Neural-network predictions for real and hypothetical materials (not first-principles results):

## Co$_2$Si(001) with a BiOF(001) overlayer
ML-r²SCAN+rVV10 results
remark: this method failed a lab check
work of separation: 0.81 J/m²

## Pmc21 AlGaN2(010) [wurtzite (10-10)] on Fm-3m NaI(100)
ML-r²SCAN+rVV10 results
remark: this method failed a lab check
work of separation: 0.53 J/m²

## P-3m1 TiSe2(0001) on Pm-3m SmRh(111), fit 3
ML-r²SCAN+rVV10 results
remark: this method failed a lab check
work of separation: 2.01 J/m²

## P41212 Ti5Si4(001) on R-3c Al2O3(0001)
ML-r²SCAN+rVV10 results
remark: this method failed a lab check
work of separation: 2.04 J/m²

## tetragonal BaTiO$_3$(110) with a NbSi$_2$(10$\bar{1}$0) overlayer
ML-r²SCAN+rVV10 results
remark: this method failed a lab check
work of separation: 1.82 J/m²

## RbYS$_2$(10$\bar{1}$4) with a Ti$_3$B$_4$(001) overlayer
ML-r²SCAN+rVV10 results
remark: this method failed a lab check
work of separation: 0.96 J/m²

## La$_2$TiO$_5$(001) with a SrMg$_2$N$_2$(0001) overlayer
ML-r²SCAN+rVV10 results
remark: this method failed a lab check
work of separation: 1.49 J/m²

## F-43m CdTe(110) on P63/mmc SrCuAs(11-20)
ML-r²SCAN+rVV10 results
remark: this method failed a lab check
work of separation: 0.93 J/m²